# A fitted model's guesses for materials that may not exist

crystalline Tc3Ta on top of a-Al2O3 was studied in ML-r2SCAN (remark: a learned potential made the glass), where its unrelaxed work of separation equals 2.53 J/m².
crystalline CaWN2 on amorphous HfO2 was studied in ML-r2SCAN (remark: a learned potential made the glass), where its unrelaxed work of separation equals 2.48 J/m².
Within ML-r2SCAN, largely disordered BaPb on top of a-Al2O3, with 2 O/nm² at the interface (remark: a learned potential made the glass) is found to have a unrelaxed work of separation of 2.16 J/m².
crystalline Ta3HfN4 on amorphous Al2O3 was studied in ML-r2SCAN (remark: a learned potential made the glass), where its unrelaxed work of separation equals 1.04 J/m².
Al3Cu on top of a-HfO2 was studied in ML-r2SCAN (remark: a learned potential made the glass), where its unrelaxed work of separation equals 1.97 J/m².
crystalline TaZrN2 on top of a-Al2O3 was studied in ML-r2SCAN (remark: a learned potential made the glass), where its unrelaxed work of separation equals 1.06 J/m².
Bi3Ta on top of a-HfO2 was studied in ML-r2SCAN (remark: a learned potential made the glass), where its unrelaxed work of separation equals 0.26 J/m².
crystalline WZr on top of a-Al2O3, with 4.5 O/nm² at the interface was studied in ML-r2SCAN (remark: a learned potential made the glass), where its unrelaxed work of separation equals 2.86 J/m².
Within ML-r2SCAN, OsMg on top of a-ZrO2 (remark: a learned potential made the glass) is found to have a unrelaxed work of separation of 2.47 J/m².
Within ML-r2SCAN, largely disordered CdZr on amorphous Al2O3 with 4.5 O/nm² between them (remark: a learned potential made the glass) is found to have a unrelaxed work of separation of 3.01 J/m².
Within ML-r2SCAN, crystalline AuTaC2 on top of a-SiO2 (remark: a learned potential made the glass) is found to have a unrelaxed work of separation of 0.55 J/m².
Within ML-r2SCAN, Ca3Ag on top of a-SiO2 (remark: a learned potential made the glass) is found to have a unrelaxed work of separation of 2.87 J/m².
Within ML-r2SCAN, Y3Ru on top of a-ZrO2 (remark: a learned potential made the glass) is found to have a unrelaxed work of separation of 4.08 J/m².
LaTl on top of a-Al2O3 was studied in ML-r2SCAN (remark: a learned potential made the glass), where its unrelaxed work of separation equals 2.28 J/m².
Pb3Cr on top of a-Al2O3 was studied in ML-r2SCAN (remark: a learned potential made the glass), where its unrelaxed work of separation equals 0.27 J/m².
Within ML-r2SCAN, MnSi3 on top of a-ZrO2 (remark: a learned potential made the glass) is found to have a unrelaxed work of separation of 1.74 J/m².
Within ML-r2SCAN, largely disordered HfNi on top of a-HfO2 (remark: a learned potential made the glass) is found to have a unrelaxed work of separation of 4.15 J/m².
Within ML-r2SCAN, Ru3Bi on top of a-ZrO2, with 7 O/nm² at the interface (remark: a learned potential made the glass) is found to have a unrelaxed work of separation of 1.89 J/m².
Within ML-r2SCAN, Ga3Rh on top of a-HfSiO4 (remark: a learned potential made the glass) is found to have a unrelaxed work of separation of 0.40 J/m².
Within ML-r2SCAN, crystalline HfMoC2 on top of a-ZrO2, with 2 O/nm² at the interface (remark: a learned potential made the glass) is found to have a unrelaxed work of separation of 4.08 J/m².
AuLa on top of a-HfSiO4 was studied in ML-r2SCAN (remark: a learned potential made the glass), where its unrelaxed work of separation equals 2.05 J/m².
crystalline Ca3Tl on top of a-Al2O3 was studied in ML-r2SCAN (remark: a learned potential made the glass), where its unrelaxed work of separation equals 2.95 J/m².
Within ML-r2SCAN, RuFe on top of a-SiO2 (remark: a learned potential made the glass) is found to have a unrelaxed work of separation of 0.97 J/m².
Within ML-r2SCAN, crystalline Hf3TaN4 on amorphous ZrO2 (remark: a learned potential made the glass) is found to have a unrelaxed work of separation of 1.61 J/m².
CdPt on top of a-HfO2, with 2 O/nm² at the interface was studied in ML-r2SCAN (remark: a learned potential made the glass), where its unrelaxed work of separation equals 2.42 J/m².
Within ML-r2SCAN, OsLa on amorphous HfO2 (remark: a learned potential made the glass) is found to have a unrelaxed work of separation of 2.68 J/m².
Within ML-r2SCAN, Sr3In on top of a-ZrO2 (remark: a learned potential made the glass) is found to have a unrelaxed work of separation of 2.94 J/m².
Within ML-r2SCAN, Mo3Ni on top of a-Al2O3 (remark: a learned potential made the glass) is found to have a unrelaxed work of separation of 2.10 J/m².
crystalline TiN on top of a-ZrO2 was studied in ML-r2SCAN (remark: a learned potential made the glass), where its unrelaxed work of separation equals 2.01 J/m².
crystalline V3ScN4 on top of a-SiO2 was studied in ML-r2SCAN (remark: a learned potential made the glass), where its unrelaxed work of separation equals 0.81 J/m².
Within ML-r2SCAN, AuPd on top of a-HfO2 (remark: a learned potential made the glass) is found to have a unrelaxed work of separation of 0.91 J/m².
Hf3W on top of a-HfO2 was studied in ML-r2SCAN (remark: a learned potential made the glass), where its unrelaxed work of separation equals 3.78 J/m².